Machine-learning estimates, not calculations

ML-predicted HSE06 predicts that the first-neighbour pair formed by substitutional Fe on the W site and Be on the W sublattice in 2H-WSe2 (P63/mmc) (remark: shallow levels aren't counted) has a thermodynamic charge transition level (0/-1) from the valence band of 0.45 eV. ML-predicted HSE06 predicts that Mg at a site normally held by Ga adjacent to the Br-on-O substitution in β-Ga2O3 (remark: shallow levels aren't counted) has a +1/0 level relative to the VBM of 0.57 eV. ML-estimated HSE06 gives the C_Ge substitutional defect as a nearest neighbour of one In atom in place of a host Ge atom in quartz-type GeO2 (remark: shallow levels aren't counted) a ε(0/-1) − E_V of 1.76 eV. ML-HSE06 gives Fe on Ga's site next to a vacancy of Ga in zinc-blende GaAs (remark: shallow levels aren't counted) a ε(-1/-2) referenced to the valence band edge of 0.49 eV. estimated HSE06 gives the nearest-neighbour configuration of an interstitial N atom and Al at a site normally held by Cu in cuprite Cu2O (remark: shallow levels aren't counted) a position of the +1/0 level above the VBM of 1.43 eV. ML-estimated HSE06 gives Li on Ga's site next to interstitial F in CuAu-I ordered InGaAs2 (an ordered alloy) (remark: shallow levels aren't counted) a 0/-1 thermodynamic level (from VBM) of 0.12 eV. ML-HSE06 predicts that a complex of the P-on-In substitution and a single O interstitial at nearest-neighbour separation in bixbyite In2O3 (remark: shallow levels aren't counted) has a position of the +2/0 level above the VBM of 1.71 eV. estimated HSE06 predicts that the Ga_O-Y_Be complex in wurtzite BeO (remark: shallow levels aren't counted) has a (+1/0) level measured from the valence band maximum of 3.63 eV. ML-predicted HSE06 predicts that Hf on Al's site next to W on Al's site in wurtzite AlN (P63mc) (remark: shallow levels aren't counted) has a +4/+3 ionization level above the VBM of 0.94 eV. ML-estimated HSE06 predicts that Zn at a site normally held by Zr paired with Ti substituting for Zr at nearest-neighbour distance in monoclinic ZrO2 (remark: shallow levels aren't counted) has a transition level above valence band (+1/0) of 0.53 eV. ML-predicted HSE06 gives the Ge_B-F_i complex in cubic BN (remark: shallow levels aren't counted) a +1/0 level, VBM-referenced of 0.42 eV. ML-predicted HSE06 gives B substituting for C and one F atom in an interstitial position side by side in diamond (remark: shallow levels aren't counted) a E(-1/-2) − E_VBM of 1.68 eV. ML-estimated HSE06 gives S replacing a N atom beside Ga in place of one Si atom in β-Si3N4 (P63/m) (remark: shallow levels aren't counted) a transition level for 0/-2 relative to the VBM of 5.09 eV. surrogate HSE06 gives a nearest-neighbor pair of Sn on the Zn site and Sc replacing a Zn atom in zincite (ZnO) (remark: shallow levels aren't counted) a ε(+3/+2) above the valence band maximum of 1.92 eV. ML-estimated HSE06 predicts that F substituting for S as a nearest neighbour of Cl substituting for S in tungstenite (WS2) (P63/mmc) (remark: shallow levels aren't counted) has a transition level for +1/0 relative to the VBM of 0.7 eV. surrogate HSE06 predicts that one S atom in place of a host O atom directly beside the Li-on-Ti substitution in anatase TiO2 (remark: shallow levels aren't counted) has a transition level above valence band (+5/+3) of 1.78 eV. ML-predicted HSE06 predicts that a H_i interstitial beside Al replacing a Ge atom in zinc-blende SiGe (an ordered alloy) (remark: shallow levels aren't counted) has a ε(0/-2) − E_V of 1.01 eV. ML-predicted HSE06 predicts that a nearest-neighbor pair of zirconium in place of one silicon atom and a Cu_Zr substitution in ZrSiO4 (I41/amd) (remark: shallow levels aren't counted) has a thermodynamic +1/0 level above the valence band of 0.41 eV. estimated HSE06 predicts that the nearest-neighbour configuration of In at a site normally held by Y and the As_Y substitutional defect in bixbyite Y2O3 (remark: shallow levels aren't counted) has a ε(-2/-3) referenced to the valence band edge of 5.29 eV. ML-HSE06 gives As in place of one Si atom next to an extra, interstitial Cr atom in silicon (remark: shallow levels aren't counted) a ε(+2/+1) above the valence band maximum of 0.61 eV. ML-estimated HSE06 predicts that a vacancy on the Mg site beside Te in place of one O atom in rock-salt MgO (remark: shallow levels aren't counted) has a transition level above valence band (0/-1) of 2.62 eV. estimated HSE06 predicts that the Re_Si-Li_i complex in α-quartz SiO2 (remark: shallow levels aren't counted) has a transition level above valence band (+1/0) of 4.7 eV. ML-estimated HSE06 gives Fe on Ce's site next to a vacancy of O in fluorite CeO2 (remark: shallow levels aren't counted) a transition level above valence band (-1/-2) of 3.23 eV. ML-predicted HSE06 predicts that a complex of I at a site normally held by O and Ge at a site normally held by Al at nearest-neighbour separation in α-Al2O3 (remark: shallow levels aren't counted) has a 0/-2 thermodynamic level (from VBM) of 7.02 eV. ML-HSE06 predicts that the nearest-neighbour configuration of the I_O substitutional defect and Be at an interstitial site in crystalline InGaZnO4, with Ga and Zn ordered in rows (remark: shallow levels aren't counted) has a thermodynamic +3/+1 level above the valence band of 2.87 eV. ML-predicted HSE06 predicts that C in place of one O atom paired with a Mn_i interstitial in hexagonal La2O3 (remark: shallow levels aren't counted) has a ε(-1/-2) referenced to the valence band edge of 4.32 eV. ML-predicted HSE06 predicts that Sn on Si's site next to a vacancy of C in 4H-SiC (remark: shallow levels aren't counted) has a ε(-1/-2) above the valence band maximum of 2.82 eV. ML-predicted HSE06 gives the nearest-neighbour configuration of one C atom in place of a host Si atom and In substituting for Si in sinoite (Si2N2O) (remark: shallow levels aren't counted) a 0/-1 level, VBM-referenced of 1.41 eV. surrogate HSE06 gives Ti substituting for Ga adjacent to F occupying one N site in wurtzite GaN (P63mc) (remark: shallow levels aren't counted) a ε(+3/+2) above the valence band maximum of 1.46 eV. ML-HSE06 predicts that I on the O sublattice adjacent to Mg substituting for Sn in rutile SnO2 (remark: shallow levels aren't counted) has a thermodynamic charge transition level (+1/-1) from the valence band of 1.55 eV. surrogate HSE06 gives the nearest-neighbour configuration of the Sb_Ge substitutional defect and an interstitial Li atom in germanium (remark: shallow levels aren't counted) a +2/0 level, VBM-referenced of 0.64 eV. ML-predicted HSE06 predicts that W at a site normally held by Hf directly beside Ti occupying one Zr site in Hf0.5Zr0.5O2 in hafnia's polar orthorhombic form, with Hf and Zr in alternate (001) planes (remark: shallow levels aren't counted) has a location of ε(+2/+1) above the valence band edge of 3.16 eV.